A fitted model's guesses for known or invented materials.

crystal & symmetry & case & theory & remark & result \\
\hline
tetragonal K$_2$Nb$_5$O$_9$ & P4/mmm & - & ML-r²SCAN & - & states at the Fermi level 0.167 per eV per atom \\
monoclinic CuO$_8$P$_2$V & P2$_1$/m & at 300 K & ML-r²SCAN & - & lattice thermal conductivity 6.4 W/(m K) \\
ZnFrBr2Cl & #25 & - & ML-r²SCAN+rVV10 & - & predicted band gap with spin-orbit coupling 3.64 eV \\
monoclinic GaO$_8$VW$_2$ & P2/c & - & ML-r²SCAN+U & - & log moment slope with log volume 0.27 \\
AuRuF7 & P21 & - & ML-r²SCAN+U+rVV10 & - & magnetic moment 0.000 μB/atom \\
tetragonal Be$_2$O$_{16}$Ru$_4$SnSr & I$\bar{4}$2m & - & ML-r²SCAN & - & distance to the next valence band of its spin 0.018 eV \\
rhombohedral Cu$_2$InRuY$_4$ & R$\bar{3}$m & - & ML-r²SCAN & - & absorption of a small sphere in water (700 to 1350 nm) 7.87 μm²/μm³ \\
orthorhombic As$_2$SrY & Pmc2$_1$ & - & ML-r²SCAN & - & reflectance (650 nm) 34.2 % \\
orthorhombic Ca$_7$CrN$_6$ & Pbcn & - & ML-r²SCAN & - & electronic polarisability 32.9 Å³ per formula unit \\
trigonal As$_2$GaGe$_{14}$V & P$\bar{3}$ & - & ML-r²SCAN & - & highest plasma frequency 1.28 eV \\
alpha-manganous sulfate & - & - & ML-r²SCAN+U & - & Debye temperature of the mean phonon frequency 930 K \\
orthorhombic CrMnV$_3$ & Cmcm & - & ML-r²SCAN & - & resistivity times mean free path along worst axis 15.2 ×10⁻¹⁶ Ω m² \\
tetragonal InPd$_3$Pt$_2$Si$_4$ & P$\bar{4}$m2 & - & ML-r²SCAN & - & plasmonic quality −ε1/ε2 at 633 nm 0.04 \\
CdZn26S27 & F-43m & - & ML-r²SCAN & - & electron polaron binding 26 meV \\
YReGa4 & Cmmm & - & ML-r²SCAN & - & rms Fermi velocity 4.36 ×10⁵ m/s \\
monoclinic MnPtSi$_2$ & P2$_1$/m & - & ML-r²SCAN & - & magnetic moment 0.000 μB/atom \\
tetragonal Ba$_2$CuOsSb & P4/mmm & - & ML-r²SCAN+rVV10 & - & mean sound speed 1.95 km/s \\
FeZn9Ge2 & P4/mmm & - & ML-r²SCAN & - & predicted band gap with spin-orbit coupling 0.00 eV \\
monoclinic CrNaO$_6$U & P2$_1$/c & - & ML-r²SCAN+U & - & distance to the next conduction band of its spin 0.00 eV \\
monoclinic Br$_7$Cs$_4$I$_5$NpSn$_2$ & P2$_1$ & - & ML-r²SCAN+rVV10 shifted to the HSE06 gap & - & onset of direct absorption at 10 per μm 2.24 eV \\
CoPdSe3 & C2/m & - & ML-r²SCAN & - & formation energy with spin-orbit coupling -0.26 eV/atom \\
tetragonal ordered Nb$_2$Mo$_{0.5}$W$_{2.5}$ & P4/mmm & - & ML-r²SCAN & - & transverse sound speed 2.60 km/s \\
monoclinic Cu$_3$Pt$_2$SrZn$_2$ & C2/m & - & ML-r²SCAN & - & interband ε2 (2 eV) 13.1 \\
orthorhombic strontium titanium trioxide & Pnma & Co$_{\mathrm{Ti}}$ defect & ML-r²SCAN with HSE06 band edges & further charges may be stable & transition level below conduction band (0/-1) 2.34 eV \\